Output of a DFT surrogate for known or invented materials (not calculations):

[ML-DFT (r2SCAN)] Cu with Ga in solid solution (500 K): free energy of segregation to grain boundaries = -0.2 eV
[ML-DFT (r2SCAN)] AlFe2Cu3Pt3W (space group P-4m2, no. 115): estimated band gap = 0.0 eV
[ML-r²SCAN+rVV10] HfIrSb (space group F-43m, no. 216): bulk modulus = 174 GPa
[ML-r²SCAN+rVV10] amorphous In0.46Si0.41W0.13O1.9 (remark: a learned potential made the glass): Young's modulus = 75 GPa
[ML-r²SCAN+rVV10 with HSE06 band edges] monolayer Sb2Te3 on CoSi2(111) (remark: this method failed a lab check): electron barrier = 0.0 eV
[ML-HSE06 + SOC] InxAl1−xP (x = 0.1875)/GaP, (001) orientation, at the in-plane lattice constant of GaAs (remark: this method failed a lab check): electron barrier from the first layer into the second = 0.1 eV
[ML-DFT (r2SCAN)] Nb3Co2Au3 (space group P-4, no. 81): shear modulus = 53 GPa
[ML-DFT (r2SCAN)] amorphous Mg0.73Ta0.18Si0.09O1.36 (remark: a learned potential made the glass): formation energy = -2.9 eV/atom
[ML-r²SCAN+rVV10] CoAl(110) on La-ended La2SiO5(010) (X1 oxyorthosilicate structure) (remark: this method failed a lab check): work of separation = 1.0 J/m²
[ML-r²SCAN+U] LiMn3O4 (space group Cmmm, no. 65): energy of formation = -2.1 eV/atom
[ML-DFT (r2SCAN)] CdCaO2 (space group Pna21): static permittivity = 8
[ML-DFT (r2SCAN)] Ca3BN3 (space group P4/mmm, no. 123), neutral missing Ca atom, at the Ca-rich extreme: defect formation energy = 3.3 eV
[an ML model of a dielectric-dependent hybrid + SOC] SrZrO3/LaAlxLu1−xO3 (x = 0.5), (001) orientation, at the in-plane lattice constant of GdScO3 (remark: this method failed a lab check): hole barrier from the first layer into the second = -0.7 eV
[ML-r²SCAN+rVV10] monolayer HfSe2 on Pt(100): unrelaxed work of separation = 1.5 J/m²
[ML-DFT (r2SCAN)] NaYb(WO4)2 (space group P2/c): energy of formation = -2.7 eV/atom
[ML-DFT (r2SCAN)] Ni3Al2O6 (space group R-3c, no. 167): bulk modulus = 216 GPa
[an ML model of a dielectric-dependent hybrid + SOC] BaxPb1−xHfO3 (x = 0.5)/CaZrxTi1−xO3 (x = 0.5), (001) orientation, at the in-plane lattice constant of Y0.5Bi0.5ScO3 (remark: this method failed a lab check): electron barrier from the first layer into the second = 0.0 eV
[ML-r²SCAN with HSE06 band edges] Pt7Cu in contact with Ge(111) (remark: this method failed a lab check): electron barrier = 0.7 eV
[ML-hybrid DFT (HSE06)] Ba2ScTaO6 (space group Fm-3m, no. 225), Co-on-Ta substitution (remark: further charges may be stable): transition level above valence band (0/-1) = 0.8 eV
[ML-r²SCAN+rVV10] Ca4PSe2Br (space group I4/mmm, no. 139): mean electron mass = 0.4 m_e
[ML-DFT (r2SCAN)] Ca3Ga5Ge4 (space group Pm, no. 6): energy of formation = -0.4 eV/atom
[ML-hybrid DFT (HSE06)] amorphous Au74Y16Al10 oxide (remark: a learned potential made the glass): estimated gap with tail states = 3.3 eV
[ML-r²SCAN+rVV10] La4Br7S (space group P1, no. 1): hole mass = 5 m_e
[ML-r²SCAN+U] Sr2NbMoO6 (space group C2/m, no. 12): mean electron mass = 0.7 m_e
[ML-r²SCAN with HSE06 band edges] Fe3Si in contact with Si(110), with Ge segregated at the interface (remark: this method failed a lab check): electron barrier = 0.4 eV
[ML-r²SCAN+rVV10] ScSb(100)/LaRh(010) interface (remark: this method failed a lab check): work of separation = 1.4 J/m²
[ML-DFT (r2SCAN)] LaMg2Ni (space group Cmcm, no. 63), (010) facet: work function = 2.6 eV
[ML-r²SCAN+rVV10] Zr8In8Si9Ge3Te4 (space group Immm): bulk modulus = 82 GPa
[ML-DFT (r2SCAN)] amorphous yttrium zirconium barium oxynitride (Y0.56Zr0.29Ba0.15O1.221N0.233) (remark: a learned potential made the glass): static dielectric constant = 20
[ML-DFT (r2SCAN)] Sc18Zn2Sb3P3C14 (space group P-6m2): bulk modulus = 120 GPa
[an ML model of a dielectric-dependent hybrid + SOC] KNbO3/BiYO3 on PbTiO3(001) (remark: this method failed a lab check): electron barrier from the first layer into the second = 1.8 eV
[ML-DFT (r2SCAN)] Tl in contact with InP(001): interface energy = 0.6 J/m²